Machine-learning estimates, not calculations

At the ML-HSE06 level, Ru migration by the interstitial mechanism in YOF [R-3m] (rhombohedral, charge +1) shows a migration barrier of 2 eV.
According to ML-r2SCAN, diffusion of the Co(Si)-V(Si) complex in diamond-cubic Si (q = +1) has a migration barrier of 1.23 eV.
According to ML-r2SCAN, diffusion of the Au(Pt)-V(Pt) complex in fcc Pt has a migration barrier of 1.43 eV.
According to estimated r2SCAN, scandium diffusing interstitially in rhombohedral LaAlO3 (q = +1) has a migration barrier of 1.53 eV.